# ML estimates for known or invented materials (not calculations)

With ML-r2SCAN+rVV10, we obtain for the (11-1) facet of SeO2 (space group C2/c) (from the bulk band edges) an ionization energy of 7.14 eV.
With ML-DFT-HSE06, we obtain for the (110) facet of MoSi2S6 (space group C2/c) (from the bulk band edges) an ionization energy of 6.11 eV.
Calculations on the (010) facet of Ba3Mg7Cd2Te9O3 (space group Cc) (from the bulk band edges) with ML-r2SCAN+rVV10 yield an ionization energy of 5.19 eV.
With ML-DFT-HSE06, we obtain for the (02-21) surface of Ba6Nd2W3O18 (space group R-3m) (from the bulk band edges) (remark: 4f levels left out) an ionization energy of 5.52 eV.
With ML-r2SCAN+rVV10, we obtain for the (001) surface of MgCdZn2As4 (space group P21) (from the bulk band edges) an ionization energy of 4.66 eV.
Calculations on the (001) facet of In4GeO8 (space group C2/m) (from the bulk band edges) with ML-DFT-r2SCAN yield an ionization energy of 7.73 eV.
With ML-DFT-HSE06, we obtain for the (010) facet of AlZn2VO6 (space group P-1) (from the bulk band edges) an ionization energy of 7.98 eV.
With ML-DFT-HSE06, we obtain for the (10-10) facet of Cd2InGaS5 (space group P63/mmc) (from the bulk band edges) an ionization energy of 6.51 eV.
Calculations on the (120) facet of Ga2Se3 (space group P4/m) (from the bulk band edges) with ML-DFT-HSE06 yield an ionization energy of 6.24 eV.
With ML-r2SCAN+rVV10, we obtain for the (010) facet of LiS4 (space group C2/c) (from the bulk band edges) an ionization energy of 5.33 eV.
With ML-DFT-HSE06, we obtain for the (100) surface of Zr3Tl6NF21 (space group P42/mnm) (from the bulk band edges) an ionization energy of 7.93 eV.
Calculations on the (111) surface of SrAl2Si3S10 (space group P4/mcc) (from the bulk band edges) with ML-DFT-HSE06 yield an ionization energy of 6.93 eV.
Calculations on the (100) facet of ZnInGeAs3 (space group C2221) (from the bulk band edges) with ML-DFT-HSE06 yield an ionization energy of 5.15 eV.
With ML-DFT-HSE06, we obtain for the (100) facet of CaGe(PO4)2 (space group C2/c) (from the bulk band edges) an ionization energy of 6.05 eV.
With ML-DFT-r2SCAN, we obtain for the (011) facet of Y3NbO7 (space group C2221) (from the bulk band edges) an ionization energy of 6.46 eV.
Calculations on the (10-11) facet of K3Nb3O6(BO3)2 (space group P-62m) (from the bulk band edges) with ML-DFT-r2SCAN yield an ionization energy of 5.81 eV.
With ML-r2SCAN+rVV10, we obtain for the (01-13) facet of Mg2CdS3 (space group P-3m1) (from the bulk band edges) an ionization energy of 5.68 eV.
With ML-DFT-r2SCAN, we obtain for the (101) facet of LaCrS3 (space group Pnma) (from the bulk band edges) an ionization energy of 5.44 eV.
Calculations on the (100) facet of BaSb2O6 (space group Pbam) (from the bulk band edges) with ML-DFT-r2SCAN yield an ionization energy of 6.94 eV.
Calculations on the (113) facet of Sr2SiO4 (space group P42/mmc) (from the bulk band edges) with ML-DFT-r2SCAN yield an ionization energy of 4.82 eV.
With ML-DFT-HSE06, we obtain for the (100) facet of KC2N7O6 (space group P-1) (from the bulk band edges) an ionization energy of 8.38 eV.
Calculations on the (111) facet of Be3ZnTe4 (space group P-43m) (from the bulk band edges) with ML-DFT-HSE06 yield an ionization energy of 5.67 eV.
With ML-DFT-HSE06, we obtain for the (110) facet of CsNdP4O12 (space group P21) (from the bulk band edges) (remark: 4f levels left out) an ionization energy of 8.17 eV.
With ML-DFT-HSE06, we obtain for the (001) facet of Ba2CaV2Si4O14 (space group P1) (from the bulk band edges) an ionization energy of 4.09 eV.